Properties predicted by machine learning for known or invented materials.

Task: estimate the ML-r2SCAN result for RhVS4 (P2_1/c).
Answer: Debye temperature 455 K

Task: estimate the ML-r2SCAN result for Sc3Y5O12 (P1).
Answer: Debye temperature 543 K

Task: estimate the ML-r2SCAN+rVV10 result for La6As5Se (C2/m).
Answer: Debye temperature 288 K

Q: What does ML-r2SCAN give for Ir2Sn2Ba (I4/mmm)?
A: The Debye temperature is 219 K.

Q: What does ML-r2SCAN give for Rh2CrO6 (P4_2/mnm)?
A: The Debye temperature is 607 K.

Q: What does ML-r2SCAN give for BaSrCa4Ti4H28 (P1)?
A: The Debye temperature is 513 K.

Task: estimate the ML-r2SCAN result for GdYO3 (P21/c).
Answer: Debye temperature 412 K

Task: estimate the ML-r2SCAN result for TaAs (P-6m2).
Answer: Debye temperature 382 K